Machine-learning estimates, not calculations

According to ML-predicted r2SCAN, V_O-mediated C_O diffusion in monoclinic gallium(III) oxide (space group C2/m) (β-phase, q = +2) has a migration barrier of 2.33 eV.